Calculated results with some random noise added

1. HfSiO4 [I41/amd], migration of interstitial molybdenum, zircon-type, charge +2, unpaired electrons: 2: approximate r2SCAN energy barrier for diffusion (excluding formation) (along [0 0 1]) 0.86 eV
2. polar orthorhombic HfO2, F_O-N_O pair: approximate HSE06 binding energy when E_F lies at the conduction band's bottom 0.08 eV
3. zinc-blende GaAs [F-43m], nearest-neighbor pair of B at a Ga site and As replacing a Ga atom: approximate HSE06 location of ε(+2/+1) above the valence band edge 0.39 eV
4. wurtzite GaN, vacancy on the N sublattice as a nearest neighbour of P on the N sublattice: approximate HSE06 reaction energy gain for P_N(0) + v_N(-1) → P_N–v_N(-1) 1.15 eV
5. ZnS [F-43m], diffusing Ar interstitials with charge 0, zinc-blende: approximate r2SCAN (remark: The lowest form's or the saddle's largest moves, in the smaller cell and then in HSE06, add up to over 0.8 Å, so HSE06's value is less sure) migration barrier (in all three dimensions) 0.06 eV
6. BN, interstitially diffusing Cl in the +1 charge state, hexagonal: approximate r2SCAN (remark: The lowest form's or the saddle's largest moves, in the smaller cell and then in HSE06, add up to over 0.8 Å, so HSE06's value is less sure) migration energy (within the (0 0 1) plane) 0.24 eV
7. m-ZrO2, substitutional F on the O site directly beside Ca at a site normally held by Zr: approximate HSE06 (remark: the host may rearrange around Ca_Zr–F_O(+1)) E(+1/-1) − E_VBM 1.12 eV
8. Ga2O3 [C2/m], P(i) carrying total charge +3, β-phase: approximate r2SCAN rate-limiting migration barrier (along [0 1 0]) 2.55 eV
9. Si-I, As in place of one Si atom paired with Ge at a Si site: approximate HSE06 binding energy (positive if they attract) (Fermi level at the conduction band's bottom) 0.43 eV
10. CaF2 [Fm-3m], Sc_Ca-V_Ca pair with charge -1, fluorite-type: approximate r2SCAN migration barrier (in all three dimensions) 2.11 eV
11. TiO2 [I41/amd], interstitial Zr atom, q = +4, anatase: approximate r2SCAN migration barrier (in all three dimensions) 1.66 eV
12. bixbyite Y2O3, Al on Y's site next to F on O's site: approximate HSE06 position of the +2/+1 level above the VBM 0.41 eV
13. bulk 2H-MoS2, single Mo vacancy and one P atom in place of a host S atom side by side: approximate HSE06 (remark: P_S–v_Mo(0) can rearrange into a lower defect; P_S–v_Mo can rearrange into a lower defect) reaction energy gain for P_S(-1) + v_Mo(0) + h⁺ → P_S–v_Mo(0) 1.45 eV
14. 2H-WS2 [P63/mmc], O_S-V_S complex: approximate HSE06 neutral-state association energy -0.47 eV
15. α-Al2O3, Hf substituting for Al paired with an Al vacancy: approximate HSE06 -1/-2 charge-state transition energy above the VBM 1.97 eV
16. SnO2, Cl_O with a neighbouring V_O [+3], rutile: approximate r2SCAN rate-limiting migration barrier (in all three dimensions) 1.53 eV